Surrogate-model predictions

| Compound | Functional | Remark | Work of separation [J/m²] |
|---|---|---|---|
| ScTe(101̄0)/Fe₃Al₂Si₄(001) stack | ML-predicted r²SCAN+rVV10 | - | 1.34 |
| Hf(0001) on HfO2(001) (baddeleyite structure) | ML-predicted r²SCAN+rVV10 | this method failed a lab check: a work of adhesion's change between two substrates | 2.63 |